Calculated results with some random noise added

Q: What does approximate r2SCAN give for Hfᵢ diffusion in OSn (P4/nmm) (tetragonal, q = +2) (remark: r2SCAN's barrier changed by +0.37 eV from the smaller supercell to the larger, so it may not be converged in the cell's size; In r2SCAN a form with the displaced host atom further from the guest, or the host further rearranged, lies up to 0.5 eV below the lowest compact form)?
A: The migration energy in the (0 0 1) plane is 1.83 eV.

Q: What does approximate HSE06 give for a pair made of Mg at the Al position and Y at the Al position in alpha-Al₂O₃?
A: The binding energy Eb (energy cost of separating the pair) for (Mg_Al-Y_Al)[+1] formed from Mg_Al[0] + Y_Al[+1] is 0.11 eV.